Estimates, from a fitted model

Table. ML-estimated ionization energy IE [electron volts].
GaRbF4, 9.2
Ba2Ge3Se3S2, 5.0
Zn3LaNaK2S6, 5.3
Ca10HfP3N13, 3.9
BaTi0.2Sn0.8O3, 6.6
CuNaCs2F6, 7.0
Ca3Mn7GeSb8, 4.7
Fe2.13Mn0.71O4, 5.7
CaPdBr6, 7.5
Fe3CuSe3, 5.4
IrLiK2C6N6, 8.6
ZnCdS4C4As0.8N3.2, 7.2
Sn0.9468Si0.0498Te, 4.6
Sr4LiC3I3N6, 5.8
Yb2SeCl4, 5.9
ZrSe1.59S0.41, 6.4
Cs3ClF6, 6.9
Zn1.5Sn0.5N2, 5.8
orthorhombic TeCl2 (tellurium dichloride) (Pnma), 6.6
orthorhombic H6PC2Cl3Se (Pbcm), 6.8
P0.92Sb0.08, 5.3
NbCl2S2F4, 7.4
C0.03B0.97N, 6.8
RuS1.4775Se0.4925, 5.4